Compound	Symmetry	System	Method	Remark	Result
La5Ga4Al	P4/mmm	-	ML-r²SCAN	-	predicted band-gap energy 0.0 eV
SrZr2Zn3	P6/mmm	-	ML-r²SCAN	-	predicted band-gap energy 0.0 eV
Y4Lu2Si6O21	C2/m	-	ML-HSE	-	predicted band-gap energy 6.5 eV
junction between β-Al1.25In0.5Ga0.25O3 and β-Al0.5In0.25Ga1.25O3, coherently strained to (−201)-oriented β-Al0.5In0.5GaO3	-	-	an ML model of a dielectric-dependent hybrid + spin-orbit coupling	this method failed a lab check	CBO (second layer − the first layer) -0.4 eV
CuZn(110) on Al2O3(01−12) (corundum structure)	-	-	ML-r2SCAN+rVV10	this method failed a lab check	work of separation 1.0 J/m^2
VCoSi/α-Ga2O3 (0001) metal-semiconductor junction	-	-	ML-r2SCAN with HSE06 band edges	this method failed a lab check	n-type Schottky barrier 0.5 eV
amorphous SiO2/HfO2 with an oxide layer of 50% Rb and 50% Ta	-	-	ML-r²SCAN	a learned potential made the glass; this method failed a lab check; the HfO2 is largely crystalline	threshold voltage shift ΔVth -1.18 V
Ag6TaVTe8	P-4m2	-	ML-r2SCAN and r2SCAN+rVV10	-	static relative permittivity 8
BeAlCd6Au8	Amm2	-	ML-r2SCAN+rVV10	-	predicted band-gap energy 0.0 eV
MgAsPSe	R3m	C on As's site	an ML model of the study of a defect (r2SCAN+rVV10, against HSE06's band edges, with one trapped carrier's self-interaction removed)	further charges may be stable	defect formation energy at mid-gap under the most favorable growth conditions 2.5 eV
Cd(0001) on CaCO3(10−14) (calcite structure)	-	-	ML-r2SCAN+rVV10 with HSE06 band edges	-	n-type Schottky barrier 3.3 eV
TmVO4 (11-3) surface	P2_1/c	from the bulk band edges	ML-r²SCAN	4f levels left out	ionisation energy 8.1 eV